# Predictions of a model fitted to DFT for possibly hypothetical materials (not calculations)

- Cs3HfF7 [P4/mbm, tetragonal]: ML-r2SCAN+U incompressibility K 26 GPa
- BaIn6Ga2 [P4/mmm, tetragonal]: ML-DFT-r2SCAN incompressibility K 42 GPa
- InTaO2 [P63/mmc]: ML-r2SCAN+rVV10 incompressibility K 127 GPa
- Nb8Zn3Ga3Co2 [Pmmm, orthorhombic]: ML-DFT-r2SCAN incompressibility K 162 GPa